Estimates, from a fitted model

Columns: ML-estimated highest phonon frequency [THz]; ML-estimated heat of formation [eV/atom]; ML-estimated Debye characteristic temperature [K]; ML-estimated thermal conductivity λ [W/(m K)]; ML-estimated volume per atom [Å³]
Cs2LiAlH6: 42.1, -0.37, 266, 1.80, 16.48
CaH₁.₉₂N₀.₀₈O₂: 119, -2.00, 407, 9.0, 10.82
Sr₂CuW₀.₆Mo₀.₄O₆: 26.0, -2.48, 370, 2.17, 12.42
Ca₂CuO₆W (I4/m): 26.0, -2.53, 413, 2.64, 11.62
Cr₃EuGa₄Te₁₃Tl₂: 8.19, -0.53, 159, 0.63, 30.3
NO₉Pr₃W: 33.1, -2.89, 345, 1.42, 13.45
CsNOZr: 24.7, -2.09, 261, 2.57, 19.82
Ge₂KSb₂: 7.10, -0.19, 201, 3.20, 30.0
Br₃I₂K₃Zn: 6.28, -1.65, 132, 0.55, 36.4
Ag₃Cr₃Ge₆MnO₂₀: 26.6, -1.80, 417, 2.42, 11.98
Mn3Bi2H26S8N10: 76.7, -0.30, 269, 1.49, 11.95
Ni₀.₉Co₀.₁F₂: 16.3, -2.27, 457, 5.9, 11.08
CeGe₃NaO₁₈Ta₄: 29.2, -2.76, 407, 2.31, 12.93
KNa₁₃O₁₁Ti₂: 19.3, -2.05, 459, 2.03, 14.11
Lu₀.₉₄Cr₀.₀₆H₁.₉₆N₀.₀₂: 38.7, -0.67, 359, 22.7, 10.66
CrCu₃O₆: 27.4, -1.13, 357, 2.79, 12.07
CuNaO₈S₂: 38.5, -1.54, 377, 2.66, 12.11
PrMo3AsO10: 26.9, -2.25, 378, 2.15, 13.32
BaTb1.6Sm0.4PdO5: 20.7, -3.01, 375, 1.81, 14.22
K₃LaTe₃ (P2₁3): 4.72, -1.43, 158, 0.96, 39.8
C₂LiN₂Se₂: 64.5, 0.08, 188, 2.59, 18.92
NaMg6P7O24: 36.8, -2.85, 650, 3.21, 11.23
Tm0.25Er0.75H1.92: 36.4, -0.75, 381, 38.4, 11.27
TcAu2Cl2O6: 27.7, -0.62, 160, 2.21, 18.34
Li₀.₈Pr₀.₂H₁.₉₆N₀.₀₂: 53.2, -0.40, 562, 2.61, 8.95
AuBiOs: 5.79, 0.24, 195, 12.4, 19.95
Sm2CdO4: 17.3, -3.05, 339, 2.77, 15.46
CoCuO₆Tb₂: 19.0, -2.51, 402, 2.89, 11.15
Sr₃.₃₃Dy₀.₆₇Bi₃: 4.53, -1.04, 165, 0.85, 35.7
ErIn₁.₅₇Ge₀.₄₃ (Cmcm): 5.69, -0.56, 217, 13.9, 23.6
Cr₁₀H₃Rb₃S₂₂Se₂: 26.7, -0.79, 275, 1.41, 19.78
CCr₂IN₃: 55.0, -0.33, 326, 4.98, 15.62